trigonal CaGeIrO6 (space group P-31c, #163), neutral missing germanium atom (VGe), Ge-rich by ML-r²SCAN => E_f 7.7 eV